Surrogate-model predictions

Compound & Space group & System & Theory & Pairing energy for neutral defects (positive means attraction) [eV] \\
\hline
monoclinic HfO$_{2}$ & P2$_{1}$/c, No. 14 & nitrogen–vacancy complex (N$_{i}$–Vac$_{O}$) & ML-HSE06 & 3.41 \\